None of the values below was calculated or measured; each is a machine-learned estimate of what the named method would yield. Some random noise has been added.

In this work, the neutral-pair binding energy for an extra Al atom between lattice sites with substitutional Ba on the Ge site as its nearest neighbour in SiGe (F-43m) at the ML-estimated HSE06 level is about 3.4 eV.
With exchange and correlation described by ML-estimated r2SCAN, the interfacial dopant segregation energy for the Se_Ge substitutional defect at the interface between Sb (arsenic type) and Ge(110) (remark: an idealized interface) is -1.5 eV.
Result for one F atom in an interstitial position held at a complex of one vacancy and four Ga on adjoining lattice sites in Ge (Fd-3m) (remark: all defects neutral), ML-estimated HSE06 level, stepwise interstitial binding energy: 2.8 eV.
The neutral-state binding energy for Bi at a site normally held by O paired with an interstitial Ta atom at nearest-neighbour distance in wurtzite BeO, according to ML-estimated HSE06, is 3.43 eV.
We report the ML-estimated HSE06 complex binding energy (sum of the two neutral formation energies minus that of the neutral pair) for the nearest-neighbour pair of the Sc_i defect and Cd on the Y sublattice in bixbyite Y2O3 as 5.8 eV.
The short answer is that the ML-estimated HSE06 binding energy (cost of moving the two defects far apart, all species neutral) for Si containing substitutional Mn and interstitial Nb as nearest neighbours is 2.7 eV.
Within ML-estimated HSE06, the defect binding energy (pair and separate parts all uncharged, positive means bound) for the centre in 3C-SiC resulting from the capture of a single Mn interstitial by the Si vacancy comes to 8.1 eV.
The ML-estimated r2SCAN+rVV10 functional places the relaxed work of separation (impurity left on the energetically preferred surface) for Sn(100)/MoO2(-101) (tugarinovite structure) with 10.2 atoms/nm² of N between film and substrate (remark: this method has passed no lab check, and failed one on pairs that react) at about 0.9 J/m2.
For a complex of Be at a site normally held by Si and Ti substituting for Zr at nearest-neighbour separation in zircon, ZrSiO4 (remark: all defects neutral), we find the ML-estimated HSE06 defect-defect binding energy to be 0.7 eV.
System: Al(111) bonded to FeB-type ZrSi(210) with an amount of Al equivalent to 0.62 ML in between (remark: this method has passed no lab check, and failed one on pairs that react); functional: ML-estimated r2SCAN+rVV10; relaxed work of separation (impurity left on the energetically preferred surface): about 1.6 J/m².
If ML-estimated r2SCAN is used for the N_i defect at the boundary between Si(110) and a film of Ca5Ge3 (remark: an idealized interface), the resulting segregation energy is -2.8 eV.
Modelling the nearest-neighbour pair of one Na atom in place of a host Zn atom and Hf at an interstitial site in ZnS with ML-estimated HSE06, one finds that the binding energy (separated minus paired, all defects neutral) is 3.9 eV.
If ML-estimated HSE06 is used for a cluster of two Ga and two C substituted next to a vacancy in Ge (remark: all defects neutral), the resulting total vacancy-dopant binding energy is about 1.1 eV.
Density functional theory with ML-estimated r2SCAN puts the solute segregation energy (energy with the dopant at its preferred interface site less that with it in the semiconductor) for an interface between ZrVSi and Si(001) containing the Ga-on-Si substitution (remark: an idealized interface) at -0.96 eV.
The entry for RuAl(110) bonded to CrB-type TaB(111) with an amount of F equivalent to 1/3 ML in between (remark: not checked against measurements) records the ML-estimated r2SCAN interfacial work of separation (both surfaces relaxed, impurity retained by the one that binds it more strongly) as about 1.9 J/m2.
Method: ML-estimated HSE06; property: neutral-pair binding energy; structure: the B-on-Ge substitution with substitutional Zn on the Ge site as its nearest neighbour in Ge (Fd-3m); value: 0.75 eV.
